Rough figures, taken from calculations and perturbed at random

zinc-blende GaP, interstitially diffusing Ni, q = 0 by approximate r2SCAN -> diffusion barrier (in all three dimensions) 0.78 eV
4H-SiC (P63mc), Ga at a site normally held by Si in the first coordination shell of a single Ge atom replacing Si by approximate HSE06 -> neutral complex dissociation energy 0.11 eV